Surrogate-model predictions for materials that may not exist (not simulated directly).

With ML-r²SCAN+rVV10 with HSE06 band edges, we obtain for Fm-3m K2PtCl6(111)/Pca21 ZrO2(110) an Ev(film) - Ev(substrate) of -0.89 eV.

Calculations on monolayer BiOCl on graphite with ML-r²SCAN+rVV10 with HSE06 band edges (remark: this method failed a lab check) yield an Ec − EF at the interface of -0.01 eV.

Calculations on CaCu3Cr2Sb2O12 (Pn-3, no. 201) with ML-r²SCAN+U yield an estimated energy band gap of 1.44 eV.

With ML-r²SCAN, we obtain for non-crystalline silicon calcium oxynitride (Si0.85Ca0.15O1.023N0.551) (remark: a learned potential made the glass) a static dielectric constant of 6.98.

Calculations on a dilute Mn solute in Hf (P63/mmc) with ML-r²SCAN yield a ΔH_sol (elemental solute reference) of 0.42 eV.

Calculations on bromine at the tellurium position (Br_Te) in ordered SiTe1.25Se0.75 (P21/c, no. 14) with an ML model of the study of a defect (r²SCAN+rVV10, against HSE06's band edges) (remark: further charges may be stable) yield a defect formation energy at mid-gap under the most favorable growth conditions of 1.23 eV.

Calculations on Pb(111) deposited on TiO2-terminated BaTiO3(001) (cubic perovskite structure) with ML-r²SCAN+rVV10 with HSE06 band edges yield an Ec − EF at the interface of 0.02 eV.

With ML-r²SCAN, we obtain for crystalline W3MoN4 on amorphous HfO2 (remark: a learned potential made the glass; this method failed a lab check) an effective work function of 4.78 eV.